Machine-learning estimates (not first-principles results).

copper containing dissolved calcium at 850 kelvin by ML-r2SCAN meta-GGA -> grain boundary segregation free energy -1.33 eV
AcRu2Sn2 [P21] by ML-r2SCAN meta-GGA -> E_form -0.40 eV per atom
MnAl3 [Pm-3m], (221) surface by ML-r2SCAN meta-GGA -> vacuum work function 4.27 eV
ZrPt3 on Ge(001) by ML-r²SCAN with HSE06 band edges (remark: this method failed a lab check) -> φBn 0.56 eV